Machine-learning estimates, not calculations

* Pm-3m HoRh(110) on I41/amd Sn(101): ML-estimated r²SCAN+rVV10 interfacial work of separation 2.26 J/m2
* Cmce Ga(100)/Pna2_1 ZnCl2(100) interface: ML-estimated r²SCAN+rVV10 (remark: this method failed a lab check: work of separation) interfacial work of separation 0.62 J/m2
* Pmmn Ag3Sn(001)/P4_2/mnm IrO2(100) interface: ML-estimated r²SCAN+rVV10 interfacial work of separation 1.65 J/m2
* Pnma ZrGe(110)/P6_3/mmc Hf(0001) interface: ML-estimated r²SCAN+rVV10 interfacial work of separation 3.27 J/m2
* F-43m ZrCoBi(110) on Fm-3m Xe(110): ML-estimated r²SCAN+rVV10 interfacial work of separation 0.25 J/m2
* P4/mmm BaNb7O9(001)/P4_2/mnm CrO2(100) interface: ML-estimated r²SCAN+rVV10 interfacial work of separation 1.93 J/m2
* P6/mmm AlB2(10-12) on P6/mmm VB2(10-12): ML-estimated r²SCAN+rVV10 interfacial work of separation 4.64 J/m2
* Fm-3m Ca(111)/F-43m GaP(111)B interface: ML-estimated r²SCAN+rVV10 (remark: this method failed a lab check: work of separation) interfacial work of separation 2.43 J/m2
* P63/mmc WS2(0001) on F-43m InP(110): ML-estimated r²SCAN+rVV10 interfacial work of separation 0.25 J/m2
* Cmcm Pd3Te2(010)/I4/mcm TiSb2(112) interface: ML-estimated r²SCAN+rVV10 interfacial work of separation 1.68 J/m2
* I41/amd Mo2N(001) on Pm-3m RuAl(100): ML-estimated r²SCAN+rVV10 interfacial work of separation 6.05 J/m2
* R-3m Bi(01-12) on Pm-3m ScRh3(111): ML-estimated r²SCAN+rVV10 interfacial work of separation 2.49 J/m2
* P6_3/mmc MoS2(0001)/P-3m1 Ge2Sb2Te5(0001) interface: ML-estimated r²SCAN+rVV10 interfacial work of separation 0.28 J/m2
* I4/mmm WSi2(101)/R-3m CaCN2(01-12) interface: ML-estimated r²SCAN+rVV10 (remark: this method failed a lab check: work of separation) interfacial work of separation 0.63 J/m2
* Pm-3m LaPd3(100)/Cmcm TaB(001) interface: ML-estimated r²SCAN+rVV10 interfacial work of separation 4.23 J/m2
* P6_3/mmc Lu(10-11)/I-42m Cu2CdGeTe4(001) interface: ML-estimated r²SCAN+rVV10 (remark: this method failed a lab check: work of separation) interfacial work of separation 2.47 J/m2
* I4/mmm Ba4Sb2O(101)/P6_3mc PbI2(0001) [4H polytype] interface: ML-estimated r²SCAN+rVV10 interfacial work of separation 0.27 J/m2
* Fd-3m LaRu2(111)/P4/mmm NbRu(101) interface: ML-estimated r²SCAN+rVV10 interfacial work of separation 3.37 J/m2
* CoAl(110) on a CoSi2(110) substrate: ML-estimated r²SCAN+rVV10 (remark: this method has passed no lab check, and failed one on pairs that react) interfacial work of separation 3.78 J/m2
* Pm-3n Nb3Pt(110) on Pm-3m ScF3(110): ML-estimated r²SCAN+rVV10 (remark: this method failed a lab check: work of separation) interfacial work of separation 1.23 J/m2
* P6_3/mmc Ti(0001)/P6/mmm ScB2(11-20) interface: ML-estimated r²SCAN+rVV10 interfacial work of separation 4.35 J/m2
* P6_3/mmc Hf3Al3C5(0001)/R-3c CaCO3(0001) interface: ML-estimated r²SCAN+rVV10 (remark: this method failed a lab check: work of separation) interfacial work of separation 1.45 J/m2
* R32 Ni3S2(10-11)/P4/mmm BaNb7O9(001) interface: ML-estimated r²SCAN+rVV10 interfacial work of separation 1.32 J/m2
* P6_3/mcm Zr5Si3(10-10)/Fm-3m Fe3Al(100) interface: ML-estimated r²SCAN+rVV10 interfacial work of separation 3.91 J/m2